Machine-learning estimates, not calculations

estimated r2SCAN+rVV10 gives R-3m Ti5Al2C3(0001) on I4/mcm Ni2B(101) an ideal work of separation of 5 J/m².
estimated r2SCAN+rVV10 gives P-6m2 tungsten carbide (10-10) deposited on P63/mmc osmium (10-11) an ideal work of separation of 5.6 J/m².